Rough figures, taken from calculations and perturbed at random

| Crystal | Symmetry | System | Theory | Migration energy barrier E_m parallel to the (0 0 1) plane [eV] |
|---|---|---|---|---|
| wurtzite ZnO | P63mc | diffusion of the S_{O}-V_{O} complex, q=+2 | approximate r²SCAN | 1.15 |